Estimates, from a fitted model

For each compound: ML-estimated band-gap energy [eV]; ML-estimated polycrystalline bulk modulus [GPa]; ML-estimated relative permittivity
Li2CaV4O12: 2.84 49.5 9
Lu0.41Yb0.59AsO4: 4.18 139 10
LiBi3Cl2Te4: 0.52 31.0 57
La3AsSe5Br2: 2.04 41.6 15
Bi0.3Sb0.7SeI: 1.45 22.3 50
K2GeTeO6: 4.09 74 9
Sr2Al0.4Mn1.6O5 (strontium aluminum manganese oxide) (space group Imma): 2.00 130 15
EuCd0.3Zn0.7GeTe4: 1.18 29.3 14
As4ZnS11 (space group P2_1/c): 2.24 15.7 10
LaNaSeO: 3.49 54 15
NaTaSi3O9: 5.69 73 7.3
TeZn2O3: 3.10 71 11
Ba3Sb4S9: 2.02 26.5 27
Nb3Se2BrO11: 3.13 48.7 23
BaPr2CuSe5 (barium praseodymium copper selenide): 1.54 54 18
Sc0.99Eu0.01PO4 (space group I4_1/amd): 7.09 172 10
CuTe3TmZn: 0.97 40.2 16
RbSc(SO3)2: 5.47 31.8 7.6
Ge0.5Sn0.5O2: 3.98 223 14
Zn0.77Cd0.23O: 2.68 130 9
CoLaLiSiO5: 3.53 119 14
Cd2W3S8 (cadmium tungsten sulfide) (space group C2/c): 1.44 75 12
V2K3OSe11: 1.35 17.3 11
MgBaSeF: 2.83 49.8 12